At the ML-r²SCAN+rVV10 level, O2PrRb in R-3m (temperature: 300) shows an isotopically pure average lattice thermal conductivity at 300 K (r2SCAN, BTE) of 5.8 W/m·K.

According to ML-r²SCAN, OsRu3Sb2Ti3 in R3m (temperature: 300) has an isotopically pure average lattice thermal conductivity at 300 K (r2SCAN, BTE) of 16.4 W/m·K.

According to ML-r²SCAN+rVV10, AuFrSe2 in P4/mbm (T/K = 300) has a lattice thermal conductivity without isotope scattering of 2.10 W/m·K.

According to ML-r²SCAN, ClErO3Se in Pnma (T/K = 300) has a lattice thermal conductivity without isotope scattering of 2.29 W/m·K.